A fitted model's guesses (not first-principles results).

Within ML-r²SCAN, C₁₇H₁₅ClO₂ [P2₁, monoclinic] is found to have a magnitude of the hydrostatic piezoelectric coefficient d_h of 1.99 pC/N. BaSr₃Ga₄B₄O₁₆ [Cc, monoclinic] was studied in ML-HSE, where its electronic dipole polarizability equals 32.0 Å³ per formula unit. Within ML-r²SCAN+rVV10, La₄CuAg₉Sb₇ [Cmcm, orthorhombic] is found to have a N(E_F) of 0.189 per eV per atom. CrCo₄P₄ [Pmn2₁, orthorhombic] was studied in ML-r²SCAN, where its minimum unscreened plasma frequency equals 1.22 eV. Within ML-r²SCAN, Mg3Rh4Zn [R-3m] is found to have a P-wave velocity V_P of 5.46 km/s. Sr₈Ba₂Pt [C2/m, monoclinic] was studied in ML-r²SCAN, where its N(E_F) equals 0.89 per eV per atom. Rb2LaScS4 [P2/m] was studied in ML-r²SCAN with spin–orbit coupling, where its linear spin-splitting coefficient of the conduction band equals 0.0000 eV Å. Within ML-r²SCAN, ZnMnScS₄ [Imma, orthorhombic] is found to have a volume-normalized absorption cross section of a small nanosphere in water (700–1350 nm) of 6.56 μm²/μm³.